Estimated by a model fitted to DFT

When Sc₅Si₃(0001)/In(101) is calculated with ML-estimated r2SCAN+rVV10, the interfacial work of separation is 2.05 J m-2.
When TbHg(100)/CaF₂(110) is calculated with ML-estimated r2SCAN+rVV10 (remark: this method failed a lab check: work of separation), the interfacial work of separation is 0.98 J m-2.
When Co₂MnSi(111)/In₂Ge₂O₇(110) is calculated with ML-estimated r2SCAN+rVV10 (remark: this method failed a lab check: work of separation), the interfacial work of separation is 2.21 J m-2.
We ran ML-estimated r2SCAN+rVV10 on CuMnAs(001)/Cu₂GeSe₃(010) (remark: this method failed a lab check: work of separation) and found that its interfacial work of separation is 1.79 J m-2.